- tetragonal barium tin sulfide (Ba$_4$SnS$_5$) [I4/mmm, tetragonal]: ML-r2SCAN shifted to the HSE06 gap RI at 589 nm (polarization ⊥ c) 2.83
- triclinic strontium calcium lead fluoride (Sr$_8$Ca$_3$Pb$_4$F$_{30}$) [P1, triclinic]: ML-r2SCAN+U first-order pressure coefficient of the electronic gap 5 meV/GPa
- triclinic SrPo$_2$MoI$_2$ [P$\bar{1}$, triclinic]: ML-r2SCAN shifted to the HSE06 gap+SOC linear absorption coefficient (direct transitions, 589 nm) 21.3 per μm
- tetragonal zirconium zinc copper silicide (Zr$_2$ZnCu$_3$Si$_4$) [P$\bar{4}$m2, tetragonal]: ML-r²SCAN lowest plasmon energy 17.8 eV